| formula | symmetry | functional | remark | result |
|---|---|---|---|---|
| (110)-oriented Be3TeS2 surface | Cmc2_1, no. 36 | ML-r2SCAN+rVV10 | - | surface energy σ 0.62 J m⁻² |
| IrSi(010) (MnP structure)/Tl(0001) interface | - | ML-r2SCAN+rVV10 | this method failed a lab check | separation work 1.74 J m⁻² |
| Zr3Ga2 on top of AlN(0001) | - | ML-r²SCAN | - | interface energy per unit area 1.82 J m⁻² |
| (101)-oriented scandium disilicide surface | Cmcm, no. 63 | ML-BEEF-vdW, on RPBE's structures | - | BEEF-vdW hydrogen adsorption energy E_ads -0.29 eV |